Rough figures, taken from calculations and perturbed at random.

Method: approximate HSE06 hybrid DFT; property: valence-band edge of Si₀.₅Ge₀.₅ above that of Si; structure: the interface between the Si₀.₅Ge₀.₅ film and the Si(001) substrate (remark: the alloy is an ordered stand-in); value: 0.42 eV.
As for the In₀.₅Al₀.₅As/In₀.₅Ga₀.₅As(001) interface, the valence-band edge of In₀.₅Al₀.₅As above that of In₀.₅Ga₀.₅As with approximate HSE06 hybrid DFT comes out at -0.16 eV.
The valence-band edge of AlAs above that of GaAs obtained with approximate r2SCAN meta-GGA for the interface of AlAs on GaAs(001) is about -0.6 eV.
What does approximate HSE06 hybrid DFT give for the valence-band edge of In₀.₅Ga₀.₅P above that of GaAs of the In₀.₅Ga₀.₅P/GaAs(001) interface? about -0.24 eV.
For the valence-band edge of In₀.₅Al₀.₅As above that of InP for the interface of In0.5Al0.5As on InP(001), the approximate r2SCAN meta-GGA value is 0.2 eV.
Modelling the InAs/GaSb(001) interface with approximate HSE06 hybrid DFT, one finds that the valence-band edge of InAs above that of GaSb is about -0.4 eV.
The approximate HSE06 hybrid DFT prediction for the valence-band edge of AlAs above that of GaAs of the AlAs/GaAs(001) interface is about -0.34 eV.
Question: For the In₀.₂₅Ga₀.₇₅N/GaN(0001) interface, what is the valence-band edge of In₀.₂₅Ga₀.₇₅N above that of GaN in approximate r2SCAN meta-GGA? Answer: 0.16 eV.
Approximate HSE06 hybrid DFT puts the valence-band edge of Si₀.₇₅Ge₀.₂₅ above that of Si for the interface between the Si₀.₇₅Ge₀.₂₅ film and the Si(001) substrate (remark: the alloy is an ordered stand-in) at about 0.3 eV.
Note that the approximate HSE06 hybrid DFT valence-band edge of AlAs above that of GaAs for the AlAs/GaAs(001) interface is -0.57 eV.
Approximate r2SCAN meta-GGA valence-band edge of In₀.₂₅Ga₀.₇₅N above that of GaN for the interface of In0.25Ga0.75N on GaN(0001): 0.16 eV.
